1. aluminum fluoride oxide [P2₁/c], (001)-oriented surface, from the bulk band edges: ML-HSE06 ionization potential 10.45 eV
2. Hf3Lu on amorphous SiO2: ML-r2SCAN (remark: a learned potential made the glass; this method failed a lab check) effective work function 3.48 eV
3. RbNaNpTe₃ [P2₁/m]: ML-r2SCAN+rVV10 heat of formation -1.21 eV atom⁻¹
4. amorphous silver-germanium-sulfur (32 at.% Ag, 42 at.% Ge and 26 at.% S): ML-r2SCAN+rVV10 (remark: a learned potential made the glass) elastic modulus (E) 53 GPa
5. Ag₃(NO₃)₂(SCN) [P1̄]: ML-r2SCAN estimated E_g 2.28 eV
6. CaIn₃Pd₂O₄ [P1]: ML-r2SCAN+rVV10 average linear thermal expansion coefficient at 300 K 9.5 ppm/K
7. Ti5VZn4 [P4/mmm], (111) surface: ML-r2SCAN surface energy σ 2.05 J/m²
8. CaO(100) (Fm3̄m)/ZnO(0001)A (P6₃mc) interface: ML-r2SCAN+rVV10 (remark: this method failed a lab check) W_sep 1.55 J/m²
9. Hf₅Si₃(0001) (P6₃/mcm) on a BAs(111)B (F4̄3m) substrate: ML-r2SCAN+rVV10 with HSE06 band edges (remark: this method failed a lab check) n-type SBH 1.17 eV
10. Se₃S₇F [Amm2]: ML-HSE06 estimated E_g 1.46 eV
11. V₈AlFe₂ [C2/m], (010)-oriented surface: ML-r2SCAN surface energy σ 2.53 J/m²
12. NiOs₂Al₃ [Cmmm]: ML-r2SCAN estimated E_g 0.00 eV
13. Al₂Po₃ [C2], (101)-oriented surface: ML-r2SCAN+rVV10 ionization potential 5.16 eV
14. In(BrO3)(OH)F [C2/m]: ML-HSE06+D3 estimated E_g 5.52 eV
15. Si₃Ge(210) (P4̄m2) [diamond structure (310)]/SrBi₂Ta₂O₉(100) (Cmc2₁) interface, coincidence cell 2: ML-r2SCAN+rVV10 (remark: this method failed a lab check) W_sep 2.36 J/m²
16. Zr₃Si₂ [P4/mbm]: ML-r2SCAN resistivity ρ at 300 K 34.0 μΩ cm
17. Mg(0001)/BaF₂(111): ML-r2SCAN+rVV10 with HSE06 band edges n-type SBH 2.07 eV
18. La₄Sc₄In₃BiC₅ [C2/c]: ML-r2SCAN bare plasma frequency ω_pl 2.29 eV
19. TlUO3H [P21/m]: ML-r2SCAN (remark: without LO-TO splitting) highest-frequency Γ mode without LO–TO splitting 2976 cm-1
20. Ge₂CrTe₅ [R3̄m]: ML-r2SCAN+rVV10 G 13.8 GPa
21. MnRh₆Al₅ [Cmmm]: ML-r2SCAN, quasi-harmonic to first order direction-averaged linear expansion coefficient α_L(300 K) computed with the r2SCAN functional 8.4 ppm/K
22. 1L PtSe₂ in contact with Td-WTe₂: ML-r2SCAN+rVV10 rigid work of separation 0.27 J/m²
23. 1L HfS₂ in contact with Cr(110): ML-r2SCAN+rVV10 rigid work of separation 2.41 J/m²
24. AgB3O5 [Pna21]: ML-HSE06 estimated E_g 4.40 eV
25. HgZnS₂ [P3m1], (112̄0)-oriented surface: ML-r2SCAN ionization potential 5.92 eV
26. MnNi8 [I4/mmm], (100) surface: ML-r2SCAN WF 4.38 eV
27. YGa0.25Sc0.75O3/KTaO3 on NaNbO3(001): an ML model of a dielectric-dependent hybrid + SOC (remark: this method failed a lab check) ΔE_v (first layer relative to the second layer) 0.15 eV
28. amorphous phosphorus-tellurium-sulfur (13 at.% P, 68 at.% Te and 19 at.% S): ML-r2SCAN+rVV10 (remark: a learned potential made the glass) mass density ρ_m 4.90 g/cm³
29. Ta8MnPt2S22 [P-43m], (110) surface: ML-r2SCAN+rVV10 WF 5.51 eV
30. Ba₁₈Te₅Se₉S₂O₆ [C2/m]: ML-r2SCAN+rVV10 (remark: without LO-TO splitting) highest-frequency Γ mode without LO–TO splitting 438 cm-1
31. magnesium iodate [P2₁]: ML-r2SCAN hole effective mass 5.2 m0
32. Ca3Fe4O9 [P-1], (100) surface: ML-r2SCAN adsorption energy of OOH calculated with the r²SCAN functional 3.44 eV